Machine-learning estimates, not calculations

ZrTe$_{3}$(001) on a Nb(110) substrate / estimated r2SCAN+rVV10 / interfacial work of separation: 1.84 J/m²
Fm-3m NaI(110) on Fm-3m K2S(111) / estimated r2SCAN+rVV10 / interfacial work of separation: 0.3 J/m²